Note: every value here is a machine-learned estimate of the named method's result; none was calculated or measured. Some random noise has been added.

The ML-estimated r2SCAN value of the work of separation for a layer of Ir(111) on a substrate of A-type sesquioxide-type La2O3(0001) with Al at 5.6 atoms per nm² sandwiched between them (remark: not checked against measurements) is 1.68 J/m².
The short answer is that the ML-estimated r2SCAN separation energy per unit area (after relaxation, impurity kept on the side that minimizes the energy) for an interface holding 0.82 ML of S between Cu(111) and Ni2Si(210) (Co2Si structure) (remark: not checked against measurements) is 2.1 J/m2.
System: a layer of Cu(111) on a substrate of MoB2(10-14) (rhombohedral MoB2 structure) with N at an areal density of 10.0 nm^-2 sandwiched between them (remark: not checked against measurements); functional: ML-estimated r2SCAN; relaxed separation work (lower of the values for leaving the impurity on the film or on the substrate): about 2.1 J/m2.
Here the relaxed work of separation for Ni(001) deposited over H at 5.6 atoms per nm² on LiGaO2(010) (β-NaFeO2 structure) (remark: not checked against measurements) is given by ML-estimated r2SCAN as 1.35 J/m2.
Q: What is the ML-estimated r2SCAN relaxed separation work (lower of the values for leaving the impurity on the film or on the substrate) for the Au(001)/MnP-type IrSi(011) junction incorporating 4.3e14 C atoms per square centimetre (remark: not checked against measurements)? A: 1.6 J/m².
When the CuAu(101)/Ru-ended caesium chloride-type RuSi(111) junction incorporating 3.9e14 atoms/cm² of B (remark: not checked against measurements) is treated with ML-estimated r2SCAN, the relaxed separation work (lower of the values for leaving the impurity on the film or on the substrate) is about 2.3 J/m2.
ML-estimated r2SCAN | the Au(111)/TiN(110) (rock salt structure) interface after the addition of B at an areal density of 11.2 nm^-2 (remark: not checked against measurements) | relaxed interfacial work of separation | 1.80 J/m2
Q: What is the ML-estimated r2SCAN+rVV10 relaxed work of separation (impurity left on the energetically preferred surface) for the Au(111)-on-Mo-ended Mo3Si(001) (A15 structure) interface carrying F at a dose of 7.7e14 cm^-2 (remark: this method has passed no lab check, and failed one on pairs that react)? A: 0.7 J/m².
As for Co(0001) on Al-ended γ-LiAlO2-type LiAlO2(101) with Ti at a dose of 4.8e14 cm^-2 between them (remark: this method failed a lab check: a work of adhesion's change between two substrates), the work of separation (relaxed separated slabs minus the joined interface, per unit area, with the impurity on its preferred side) with ML-estimated r2SCAN+rVV10 comes out at 1.9 J/m2.
Result for an overlayer of Nb(110) on Ta2B(101) (CuAl2 structure) with O at a dose of 6.9e14 cm^-2 at the buried interface (remark: this method has passed no lab check, and failed one on pairs that react), ML-estimated r2SCAN+rVV10 level, relaxed separation work (lower of the values for leaving the impurity on the film or on the substrate): 3.31 J/m2.
ML-estimated r2SCAN+rVV10 predicts the film-substrate work of separation (including relaxation, with the impurity remaining on the surface where it is more stable) for the Ru(0001)/O-ended delafossite-type PdCoO2(0001) junction incorporating Cl at 0.43 monolayer coverage (remark: this method has passed no lab check, and failed one on pairs that react) to be 0.7 J/m2.
For the interface between Pd(111) and tungsten carbide-type MoC(10-10) containing a sheet density of 1.1e15 O atoms per cm² (remark: this method has passed no lab check, and failed one on pairs that react), the ML-estimated r2SCAN+rVV10 relaxed work of separation is about 1.2 J/m2.
For reference, the ML-estimated r2SCAN+rVV10 relaxed work of separation (impurity left on the energetically preferred surface) for the In(101)/CoSi2(110) (fluorite structure) stack with H at a dose of 1.1e15 cm^-2 between the layers (remark: this method has passed no lab check, and failed one on pairs that react) is 0.63 J/m2.
Result for TiN(001) in contact with rock salt-type TaN(110) across an interface containing a sheet density of 1.8e14 O atoms per cm² (remark: not checked against measurements), ML-estimated r2SCAN level, work of separation after relaxation: 1.39 J/m2.
ML-estimated r2SCAN+rVV10 predicts the work of separation after relaxation for Ti-ended aluminium diboride-type TiB2(0001) covered first with 6.3 atoms/nm² of N and then with Be(0001) (remark: this method has passed no lab check, and failed one on pairs that react) to be about 3.8 J/m².
The ML-estimated r2SCAN result for the relaxed separation work (lower of the values for leaving the impurity on the film or on the substrate) of an overlayer of CuAu(101) on 4H-type SiC(10-10) with H at 0.25 monolayer coverage at the buried interface (remark: not checked against measurements) is 1.09 J/m².
The ML-estimated r2SCAN data give the relaxed film-substrate work of separation for the Mo(110)-on-rock salt-type NbC(001) interface carrying C impurities at 5.0e14 cm⁻² (remark: not checked against measurements) as about 2.6 J/m².
The short answer is that the ML-estimated r2SCAN relaxed work of separation (impurity left on the energetically preferred surface) for the Co(0001)/Ta2O5(100) (B-type pentoxide structure) junction incorporating B at an areal density of 11.2 nm^-2 (remark: not checked against measurements) is about 1.52 J/m2.
